Surrogate-model predictions

a CuAu(101)/In(101) stack was studied in ML-r2SCAN+rVV10, where its separation work equals 1.81 J/m². a DyH₂(111)/CaCrO₄(100) stack was studied in ML-r2SCAN+rVV10 (remark: this method failed a lab check: work of separation), where its separation work equals 2.04 J/m². a Pb₂ZrTiO₆(100) [perovskite (110)]/cubic CsPbBr₃(110) stack was studied in ML-r2SCAN+rVV10, where its separation work equals 0.93 J/m². Sn(100) on MoSi2(101) (molybdenum disilicide structure) was studied in ML-r2SCAN+rVV10 (remark: this method has passed no lab check, and failed one on pairs that react), where its ideal work of separation (W_sep) equals 1.67 J/m².